Machine-learning estimates for materials that may not exist

compound, symmetry, method, shear modulus [GPa]
YRhGa5, R-3, ML-DFT (r2SCAN), 49.0
K₃Sr₃Te₅WAu₃, #9, ML-r2SCAN+rVV10, 12.7